| Crystal | Theory | Remark | Valence band discontinuity ΔEv (positive if higher in the first layer) [eV] |
|---|---|---|---|
| Ba0.5Pb0.5SnO3/BiYO3 on Ba0.5Pb0.5SnO3(001) | an ML model of a dielectric-dependent hybrid + SOC | this method failed a lab check | -1.1 |
| NaSbO3/LaScO3 heterojunction (substrate: K0.5Ag0.5TaO3(001)) | an ML model of a dielectric-dependent hybrid + SOC | this method failed a lab check | -0.7 |
| Sr0.5Ca0.5ZrO3/LaScO3 on KNbO3(001) | an ML model of a dielectric-dependent hybrid + SOC | this method failed a lab check | -0.6 |
| AgNbO3/PbHfO3 on Sr0.5Pb0.5TiO3(001) | an ML model of a dielectric-dependent hybrid + SOC | this method failed a lab check | 0.0 |
| Ba0.5Sr0.5ZrO3/AgTaO3 heterojunction (substrate: SrZr0.25Sn0.75O3(001)) | an ML model of a dielectric-dependent hybrid + SOC | this method failed a lab check | -1.0 |
| SrSnO3/YLuO3 heterojunction (substrate: AgNbO3(001)) | an ML model of a dielectric-dependent hybrid + SOC | this method failed a lab check | -1.3 |
| Ca0.5Pb0.5SnO3/PbSnO3 on LaYO3(001) | an ML model of a dielectric-dependent hybrid + SOC | this method failed a lab check | 0.1 |
| KTa0.5Sb0.5O3/LaAl0.25In0.75O3 heterojunction (substrate: PbTiO3(001)) | an ML model of a dielectric-dependent hybrid + SOC | this method failed a lab check | -0.8 |
| NaSbO3/LaAl0.5Sc0.5O3 heterojunction (substrate: KTaO3(001)) | an ML model of a dielectric-dependent hybrid + SOC | this method failed a lab check | -0.6 |
| NaNbO3/Ba0.5Ca0.5SnO3 heterojunction (substrate: LaScO3(001)) | an ML model of a dielectric-dependent hybrid + SOC | this method failed a lab check | 0.8 |
| KNbO3/LaGa0.25Y0.75O3 heterojunction (substrate: SrSnO3(001)) | an ML model of a dielectric-dependent hybrid + SOC | this method failed a lab check | 0.3 |
| LaGaO3/SrZrO3 heterojunction (substrate: NaTaO3(001)) | an ML model of a dielectric-dependent hybrid + SOC | this method failed a lab check | 0.3 |
| SrHf0.75Ti0.25O3/Ba0.5Pb0.5TiO3 heterojunction (substrate: CaTiO3(001)) | an ML model of a dielectric-dependent hybrid + SOC | this method failed a lab check | -1.5 |
| LaInO3/BaSn0.5Ge0.5O3 heterojunction (substrate: SrHfO3(001)) | an ML model of a dielectric-dependent hybrid + SOC | this method failed a lab check | 0.2 |
| PbHfO3/PbZrO3 heterojunction (substrate: KNbO3(001)) | an ML model of a dielectric-dependent hybrid + SOC | this method failed a lab check | 0.0 |
| β-(In0.25Ga0.75)2O3/β-AlIn0.25Ga0.75O3 heterojunction (substrate: β-Ga2O3(001)) | an ML model of a dielectric-dependent hybrid + SOC | this method failed a lab check | 0.3 |
| β-Ga2O3/β-Al1.5Ga0.5O3 on β-Ga2O3(001) | an ML model of a dielectric-dependent hybrid + SOC | this method failed a lab check | 0.3 |
| β-(Al0.625Ga0.375)2O3/β-(Al0.75In0.25)2O3 heterojunction (substrate: β-AlGaO3(001)) | an ML model of a dielectric-dependent hybrid + SOC | this method failed a lab check | -0.1 |
| SrZrO3/Ba0.5Ca0.5SnO3 on SrZr0.25Sn0.75O3(001) | an ML model of a dielectric-dependent hybrid + SOC | this method failed a lab check | 0.2 |
| NaNbO3/BaSnO3 on Ca0.5Pb0.5Zr0.5Ge0.5O3(001) | an ML model of a dielectric-dependent hybrid + SOC | this method failed a lab check | 0.6 |
| LaScO3/La0.5Y0.5LuO3 on Ba0.5Sr0.5HfO3(001) | an ML model of a dielectric-dependent hybrid + SOC | this method failed a lab check | -0.3 |
| SrSnO3/La0.5Bi0.5In0.5Y0.5O3 on SrSnO3(001) | an ML model of a dielectric-dependent hybrid + SOC | this method failed a lab check | -1.5 |
| β-Al0.5In0.25Ga1.25O3/β-Al1.5In0.25Ga0.25O3 heterojunction (substrate: β-AlGaO3(010)) | an ML model of a dielectric-dependent hybrid + SOC | this method failed a lab check | 0.3 |
| CaHfO3/Sr0.5Pb0.5Hf0.25Ti0.75O3 heterojunction (substrate: KTa0.5Sb0.5O3(001)) | an ML model of a dielectric-dependent hybrid + SOC | this method failed a lab check | -1.3 |